Estimates, from a fitted model

For each compound: ML-estimated lattice constant a [Å]; ML-estimated bulk modulus [gigapascals]; ML-estimated thermal conductivity [W/(m K)]; ML-estimated average atomic volume [Å³]
Mg2N3Ta (P6_3mc): 3.515 167 5.6 11.0
SrCo1.85Ni0.15As2 (I4/mmm): 3.963 65 12.1 18.3
VH6CN3F6 (R-3m): 7.50 16.6 1.39 9.9
La0.85Ce0.15Hg (Pm-3m): 4.863 52 9.7 29
EuFeGe3 (I4mm): 4.327 72 8.6 18.8
K3I5Pt (P4/mbm): 9.63 12.1 0.57 40
NaCs2TlF6 (Fm-3m): 8.70 35.6 1.34 18.1
Ca2PtB2As5 (P4/mbm): 8.58 66 4.59 19.0
CaP (P63/mmc): 6.250 56 3.97 24
Mn2.27Ga0.73 (P-62m): 5.390 86 9.3 13.7
(SeF4)2WCl6 (I4_1/amd): 9.96 11.4 0.93 21
Cl0.4Nb0.6B2 (P6/mmm): 3.507 168 39.0 9.9
Ti3Pd0.8Pt0.2 (Pm-3n): 5.360 145 11.4 16.1
Co0.31Ru0.69Si (P2_13): 4.993 217 5.9 12.3
VPIr2 (I4/mmm): 5.110 268 7.6 13.3
Rh2.92Au0.1036Ge0.0444Sn0.932 (Pm-3m): 4.354 213 14.8 15.1
Ho6MnSe2 (P-62m): 8.68 65 1.37 25
NiGa2Te4 (P-3m1): 4.720 32.4 2.59 27
CeTiOs11 (I4/mmm): 7.66 296 15.6 15.5
CsCuFeH6 (Fd-3m): 8.78 27.2 1.54 11.9
KSnP (P6_3mc): 4.019 33.5 2.51 29
AgSbO (P2_13): 7.26 49.0 0.87 19.3
ErMn2Co10 (I4/mmm): 7.27 157 18.9 12.6
Mn0.87Sn0.0067Ga0.3266Fe0.0967 (P6_3/mmc): 5.362 115 6.7 13.3
Cd5As3 (I4/mcm): 10.97 55 1.47 25
Na2Li2H8N4 (I-4): 5.855 20.4 2.54 9.4
CuCBr4 (I-4): 7.22 13.0 0.94 27
FeH3CSO7 (P4_1): 7.17 39.8 1.82 10.2
MgNiAs2 (Fm-3m): 6.010 85 11.6 17.2
Ca2YSbO6 (Fm-3m): 7.40 147 3.43 13.1
Sr3BiFe3O9 (P63cm): 5.369 122 2.73 13.7
Ba3MnMoO7 (I4/mmm): 6.72 97 1.55 15.2